# Values estimated by a neural network for known or invented materials (not first-principles results)

When an O vacancy (V_{O}) in monoclinic F1 Nb1 Ni7 O17 Si4 (Pc) is calculated with ML-DD-RSH-CAM (remark: further charges may be stable), the transition level above valence band (+1/0) is 4.13 eV.

We ran ML-r2SCAN and r2SCAN+rVV10 on orthorhombic Cd1 Cu1 Ge1 Li1 Se4 (Amm2) and found that its static dielectric constant is 10.2.

We ran ML-r²SCAN on the (101) surface of CaIr (Pmma) and found that its work function is 2.63 eV.

We ran ML-RPBE on a (10-11)-oriented surface of hexagonal Ga1 In3 Te4 (P6_3/mmc) and found that its adsorption energy of H by RPBE is 0.31 eV.

When monoclinic Ca1 H8 Na3 Ni2 (C2/c) is calculated with ML-r²SCAN, the shear modulus is 23.7 GPa.

We ran ML-r2SCAN+U and HSE06 on monoclinic Fe1 O8 P2 W1 (P2_1/m) and found that its static dielectric constant is 7.7.

We ran ML-r2SCAN with HSE06 band edges on O vacancy in HfAl6Sn2O15 (R3) (in the growth that favours it most) (remark: further charges may be stable) and found that its formation energy with Fermi level in mid gap is 1.98 eV.

When a (10-11)-oriented surface of rhombohedral Na1 S2 Sc1 (R-3m) (from the bulk band edges) is calculated with ML-HSE06, the ionization potential is 5.58 eV.

When monoclinic Bi1 Li1 O8 W2 (P2/c) is calculated with ML-r²SCAN, the hole mass is 1.67 m_e.

We ran ML-r2SCAN+rVV10 with HSE06 band edges on O on Bi's site in Sr6Be3Bi3AsP2 (P63/m) (in the growth that favours it most) (remark: further charges may be stable) and found that its formation energy with Fermi level in mid gap is 2.83 eV.

We ran ML-r2SCAN+rVV10 on a stack of two HfAsTe monolayers (remark: this method failed a lab check) and found that its work of separation is 0.410 J/m².

When Hf0.8Er0.2O1.8 in contact with 4H-SiC is calculated with ML-r2SCAN with hybrid band edges (remark: a learned potential made the glass; this method failed a lab check; 4f levels left out), the electron barrier is 0.71 eV.

When a (100)-oriented surface of monoclinic F2 Nb1 O4 V1 (P2_1/c) is calculated with ML-r2SCAN+rVV10, the surface energy is 0.36 J/m².

We ran ML-r2SCAN with HSE06 band edges on Fe at the Th position (Fe_{Th}) in orthorhombic N4 Si2 Th1 (Pnma) (remark: further charges may be stable) and found that its transition level above valence band (0/-1) is 0.87 eV.

We ran ML-r2SCAN with HSE06 band edges on ScAl3 on Si(110), with segregated Ge (remark: this method failed a lab check) and found that its electron barrier is 0.40 eV.

When CuNi on a hafnium silicate substrate is calculated with ML-r²SCAN (remark: a learned potential made the glass; this method failed a lab check), the effective work function is 4.41 eV.